These calculated values have been blurred a little, so none is exact

approximate HSE06 predicts that a nearest-neighbor pair of interstitial F and a C_O substitution in bixbyite In2O3 [Ia-3] (remark: C_O–F_i(+2) can rearrange into a lower defect; at or just beyond a band edge in HSE06) has a +2/0 transition level relative to the CBM (downward) of -0.8 eV.